Estimated by a model fitted to DFT

1. m-ZrO$_{2}$, $\mathrm{In_{Zr}}$–$\mathrm{P_{O}}$ complex: estimated HSE06 binding energy of the complex for neutral pair from neutral constituents (isolated defects minus complex) 2.81 eV
2. zinc-blende BN, $\mathrm{Ca_{B}}$–$\mathrm{N_{i}}$ complex: ML-estimated HSE06 binding energy of the complex for $\mathrm{Ca_{B}}^{-}$ + $\mathrm{N_{i}}^{-}$ ⇌ ($\mathrm{Ca_{B}}$-$\mathrm{N_{i}}$)$^{2-}$ (isolated defects minus complex) -0.13 eV
3. rutile TiO$_{2}$ (P4$_{2}$/mnm), $\mathrm{Sr_{Ti}}$–$\mathrm{Ti_{i}}$ complex: estimated HSE06 binding energy of the complex for $\mathrm{Sr_{Ti}}^{2-}$ + $\mathrm{Ti_{i}}^{3+}$ ⇌ ($\mathrm{Sr_{Ti}}$-$\mathrm{Ti_{i}}$)$^{+}$ (isolated defects minus complex) 0.58 eV
4. 4H-SiC, $\mathrm{Si_{C}}$–$\mathrm{Mn_{i}}$ complex: estimated HSE06 binding energy of the complex for E$_{F}$ at the CBM (isolated defects minus complex) 0.38 eV
5. α-Ge, vanadium at a substitutional site paired with a C interstitial defect: surrogate HSE06 binding energy of the complex for $\mathrm{vanadium_{Ge}}^{-}$ + $\mathrm{C_{i}}^{0}$ ⇌ ($\mathrm{vanadium_{Ge}}$-$\mathrm{C_{i}}$)$^{-}$ (isolated defects minus complex) 1.12 eV
6. tetragonal rutile SnO$_{2}$, $\mathrm{Cd_{Sn}}$–$\mathrm{In_{Sn}}$ complex: ML-estimated HSE06 binding energy of the complex for neutral pair from neutral constituents (isolated defects minus complex) 0.76 eV
7. beta-Ga$_{2}$O$_{3}$, $\mathrm{Se_{O}}$–$\mathrm{W_{Ga}}$ complex: estimated HSE06 binding energy of the complex for $\mathrm{Se_{O}}^{0}$ + $\mathrm{W_{Ga}}^{2+}$ ⇌ ($\mathrm{Se_{O}}$-$\mathrm{W_{Ga}}$)$^{2+}$ (isolated defects minus complex) -0.05 eV
8. ferroelectric orthorhombic HfO$_{2}$, $\mathrm{As_{Hf}}$–$\mathrm{Lu_{Hf}}$ complex: ML-HSE06 binding energy of the complex for $\mathrm{As_{Hf}}^{+}$ + $\mathrm{Lu_{Hf}}^{-}$ ⇌ ($\mathrm{As_{Hf}}$-$\mathrm{Lu_{Hf}}$)$^{0}$ (isolated defects minus complex) 0.37 eV
9. alpha-GaN, $\mathrm{P_{N}}$–$\mathrm{Ni_{i}}$ complex: ML-HSE06 binding energy of the complex for $\mathrm{P_{N}}^{0}$ + $\mathrm{Ni_{i}}^{0}$ ⇌ ($\mathrm{P_{N}}$-$\mathrm{Ni_{i}}$)$^{0}$ (isolated defects minus complex) 0.26 eV
10. CuAu-I ordered In$_{0.5}$Ga$_{0.5}$As (P$\bar{4}$m2), $\mathrm{Be_{Ga}}$–$\mathrm{Hf_{Ga}}$ complex, ordered alloy: ML-HSE06 binding energy of the complex for neutral pair from neutral constituents (isolated defects minus complex) 0.93 eV
11. InGaZnO$_{4}$ (P2/m), $\mathrm{Ga_{Zn}}$–$\mathrm{W_{In}}$ complex, ordered alloy: surrogate HSE06 binding energy of the complex for E$_{F}$ at midgap (isolated defects minus complex) -0.88 eV
12. periclase (MgO), $\mathrm{Ca_{Mg}}$–$\mathrm{H_{i}}$ complex: ML-predicted HSE06 binding energy of the complex for $\mathrm{Ca_{Mg}}^{0}$ + $\mathrm{H_{i}}^{+}$ ⇌ ($\mathrm{Ca_{Mg}}$-$\mathrm{H_{i}}$)$^{+}$ (isolated defects minus complex) 0.13 eV
13. wurtzite AlN (P6$_{3}$mc), $\mathrm{Cd_{Al}}$–$\mathrm{Ti_{Al}}$ complex: estimated HSE06 binding energy of the complex for $\mathrm{Cd_{Al}}^{0}$ + $\mathrm{Ti_{Al}}^{+}$ ⇌ ($\mathrm{Cd_{Al}}$-$\mathrm{Ti_{Al}}$)$^{+}$ (isolated defects minus complex) 0.2 eV
14. alpha-quartz SiO$_{2}$, $\mathrm{Ga_{Si}}$–$\mathrm{Nb_{Si}}$ complex: ML-predicted HSE06 binding energy of the complex for neutral pair from neutral constituents (isolated defects minus complex) 4.38 eV
15. zircon-type ZrSiO$_{4}$, $\mathrm{Be_{Si}}$–$\mathrm{Sc_{Zr}}$ complex: ML-HSE06 binding energy of the complex for $\mathrm{Be_{Si}}^{+}$ + $\mathrm{Sc_{Zr}}^{0}$ ⇌ ($\mathrm{Be_{Si}}$-$\mathrm{Sc_{Zr}}$)$^{+}$ (isolated defects minus complex) 0.79 eV
16. 2H-MoS2 (P63/mmc), Ga on Mo's site next to Mn on Mo's site: estimated HSE06 binding energy of the complex for neutral pair from neutral constituents (isolated defects minus complex) 0.72 eV
17. C (Fd$\bar{3}$m), $\mathrm{Al_{C}}$–$\mathrm{Cr_{i}}$ complex: ML-HSE06 binding energy of the complex for E$_{F}$ at midgap (isolated defects minus complex) 2.32 eV
18. cubic In$_{2}$O$_{3}$, $\mathrm{Cl_{O}}$–$\mathrm{Mo_{In}}$ complex: estimated HSE06 binding energy of the complex for $\mathrm{Cl_{O}}^{+}$ + $\mathrm{Mo_{In}}^{3+}$ ⇌ ($\mathrm{Cl_{O}}$-$\mathrm{Mo_{In}}$)$^{4+}$ (isolated defects minus complex) -1.34 eV
19. HfSiO$_{4}$ (I4$_{1}$/amd), $\mathrm{Ti_{Hf}}$–$\mathrm{W_{Si}}$ complex: ML-HSE06 binding energy of the complex for $\mathrm{Ti_{Hf}}^{-}$ + $\mathrm{W_{Si}}^{-}$ ⇌ ($\mathrm{Ti_{Hf}}$-$\mathrm{W_{Si}}$)$^{2-}$ (isolated defects minus complex) 0.48 eV
20. zincite (ZnO), $\mathrm{Sn_{Zn}}$–$\mathrm{Y_{Zn}}$ complex: ML-HSE06 binding energy of the complex for E$_{F}$ at midgap (isolated defects minus complex) -0.84 eV
21. zinc-blende GaSb (F-43m), N on Sb's site next to Ti on Ga's site: ML-HSE06 binding energy of the complex for neutral pair from neutral constituents (isolated defects minus complex) 0.28 eV
22. ordered Hf$_{0.5}$Zr$_{0.5}$O$_{2}$ (Pc), $\mathrm{B_{Hf}}$–$\mathrm{Ta_{Hf}}$ complex, ordered alloy: ML-estimated HSE06 binding energy of the complex for $\mathrm{B_{Hf}}^{-}$ + $\mathrm{Ta_{Hf}}^{+}$ ⇌ ($\mathrm{B_{Hf}}$-$\mathrm{Ta_{Hf}}$)$^{0}$ (isolated defects minus complex) 0.5 eV
23. cubic GaAs, $\mathrm{C_{As}}$–$\mathrm{Mg_{Ga}}$ complex: ML-HSE06 binding energy of the complex for $\mathrm{C_{As}}^{-}$ + $\mathrm{Mg_{Ga}}^{-}$ ⇌ ($\mathrm{C_{As}}$-$\mathrm{Mg_{Ga}}$)$^{2-}$ (isolated defects minus complex) -0.15 eV
24. 3C-GaP, $\mathrm{Ge_{Ga}}$–$\mathrm{S_{P}}$ complex: surrogate HSE06 binding energy of the complex for $\mathrm{Ge_{Ga}}^{+}$ + $\mathrm{S_{P}}^{+}$ ⇌ ($\mathrm{Ge_{Ga}}$-$\mathrm{S_{P}}$)$^{2+}$ (isolated defects minus complex) -0.63 eV
25. cubic Sc$_{2}$O$_{3}$ (Ia$\bar{3}$), $\mathrm{Ag_{Sc}}$–$\mathrm{S_{O}}$ complex: ML-predicted HSE06 binding energy of the complex for neutral pair from neutral constituents (isolated defects minus complex) 2.84 eV
26. theta-Al$_{2}$O$_{3}$, $\mathrm{Cl_{O}}$–$\mathrm{Na_{i}}$ complex: ML-estimated HSE06 binding energy of the complex for neutral pair from neutral constituents (isolated defects minus complex) 1.72 eV
27. tetragonal SrTiO3 (I4/mcm), Sn on Sr's site next to interstitial H: ML-estimated HSE06 binding energy of the complex for $\mathrm{Sn_{Sr}}^{2+}$ + $\mathrm{H_{i}}^{+}$ ⇌ ($\mathrm{Sn_{Sr}}$-$\mathrm{H_{i}}$)$^{3+}$ (isolated defects minus complex) 0.26 eV
28. zinc-blende ZnS, $\mathrm{C_{Zn}}$–$\mathrm{Nb_{Zn}}$ complex: ML-predicted HSE06 binding energy of the complex for $\mathrm{C_{Zn}}^{2+}$ + $\mathrm{Nb_{Zn}}^{+}$ ⇌ ($\mathrm{C_{Zn}}$-$\mathrm{Nb_{Zn}}$)$^{3+}$ (isolated defects minus complex) -0.46 eV
29. rutile GeO$_{2}$ (P4$_{2}$/mnm), $\mathrm{Cl_{O}}$–$\mathrm{W_{Ge}}$ complex: estimated HSE06 binding energy of the complex for $\mathrm{Cl_{O}}^{+}$ + $\mathrm{W_{Ge}}^{+}$ ⇌ ($\mathrm{Cl_{O}}$-$\mathrm{W_{Ge}}$)$^{2+}$ (isolated defects minus complex) -0.43 eV
30. cubic ZnSe, $\mathrm{Te_{Se}}$–$\mathrm{H_{i}}$ complex: surrogate HSE06 binding energy of the complex for $\mathrm{Te_{Se}}^{0}$ + $\mathrm{H_{i}}^{-}$ ⇌ ($\mathrm{Te_{Se}}$-$\mathrm{H_{i}}$)$^{-}$ (isolated defects minus complex) 0.25 eV
31. rhombohedral LaAlO3 (R-3c), Ca on Al's site next to Hf on Al's site: surrogate HSE06 binding energy of the complex for E$_{F}$ at midgap (isolated defects minus complex) 0.21 eV
32. tungstenite (WS$_{2}$) (P6$_{3}$/mmc), $\mathrm{Ga_{W}}$–$\mathrm{C_{i}}$ complex: estimated HSE06 binding energy of the complex for $\mathrm{Ga_{W}}^{2-}$ + $\mathrm{C_{i}}^{+}$ ⇌ ($\mathrm{Ga_{W}}$-$\mathrm{C_{i}}$)$^{-}$ (isolated defects minus complex) 2.94 eV